Output of a DFT surrogate for possibly hypothetical materials:

ML-r2SCAN+rVV10 and r2SCAN predicts that Cu2 Ge1 In1 Te4 in I-4, #82 has a maximum longitudinal g coefficient of 20 mV m/N.
ML-r2SCAN+rVV10 and r2SCAN gives C4H12AlKO12Ra in P1 a maximum longitudinal g coefficient of 176 mV m/N.
ML-r2SCAN+rVV10 and r2SCAN gives In7 Te10 in R32, #155 a maximum longitudinal g coefficient of 27 mV m/N.
ML-r2SCAN+rVV10 and r2SCAN predicts that SiTcSeTe3 in P-6m2 has a maximum longitudinal g coefficient of 14 mV m/N.
ML-DFT-r2SCAN predicts that La6YInAg2Sn2Se17 in P2 has a maximum longitudinal g coefficient of 85 mV m/N.
ML-r2SCAN+rVV10 and r2SCAN predicts that Ca2 Mg1 Sb2 in Cmc2₁, #36 has a maximum longitudinal g coefficient of 218 mV m/N.
ML-DFT-r2SCAN gives Mg2 N4 Sr1 Y2 in P2₁, #4 a maximum longitudinal g coefficient of 53 mV m/N.
ML-DFT-r2SCAN gives P1 Ru1 S1 in P2₁3, #198 a maximum longitudinal g coefficient of 3 mV m/N.
ML-r2SCAN+U and HSE06 gives Mn1 O4 Rb3 in Pmn2₁, #31 a maximum longitudinal g coefficient of 205 mV m/N.
ML-r2SCAN+U and HSE06 gives Mn1 O12 Se3 Sn1 in R3c, #161 a maximum longitudinal g coefficient of 68 mV m/N.
ML-DFT-r2SCAN gives Cu2AlScSe4 in C2 a maximum longitudinal g coefficient of 34 mV m/N.
ML-r2SCAN+U and HSE06 gives BaV(CO3)F2 in P63 a maximum longitudinal g coefficient of 49 mV m/N.
ML-r2SCAN+rVV10 and r2SCAN gives Ca1 Ge4 H12 K1 O12 Tl1 in P1, #1 a maximum longitudinal g coefficient of 111 mV m/N.
ML-DFT-r2SCAN predicts that Al2 Ca1 F2 O8 P2 in P2₁2₁2₁, #19 has a maximum longitudinal g coefficient of 34 mV m/N.
ML-DFT-r2SCAN predicts that Ca3 Ge5 O14 Zn1 in P321, #150 has a maximum longitudinal g coefficient of 10 mV m/N.
ML-DFT-r2SCAN predicts that O1 P1 Rh1 in P2₁3, #198 has a maximum longitudinal g coefficient of 13 mV m/N.
ML-r2SCAN+U+rVV10 and r2SCAN+U predicts that Mg1 O2 in P31c, #159 has a maximum longitudinal g coefficient of 55 mV m/N.
ML-DFT-r2SCAN predicts that Li2SnF6 in P321 has a maximum longitudinal g coefficient of 27 mV m/N.
ML-r2SCAN+rVV10 and r2SCAN predicts that Ca2MgP2 in Cc has a maximum longitudinal g coefficient of 66 mV m/N.
ML-r2SCAN+U and HSE06 gives Al1 Fe1 Se5 Ti1 in Cmc2₁, #36 a maximum longitudinal g coefficient of 42 mV m/N.
ML-DFT-r2SCAN gives Ge3 P2 Ru1 in P1, #1 a maximum longitudinal g coefficient of 7 mV m/N.
ML-DFT-r2SCAN predicts that Sr2BiO4 in C2 has a maximum longitudinal g coefficient of 11 mV m/N.
ML-DFT-r2SCAN gives Al6 Eu2 O23 Sc4 Ti3 in P2₁, #4 a maximum longitudinal g coefficient of 21 mV m/N.
ML-r2SCAN+U and HSE06 gives O9 Ti1 V3 in Cc, #9 a maximum longitudinal g coefficient of 31 mV m/N.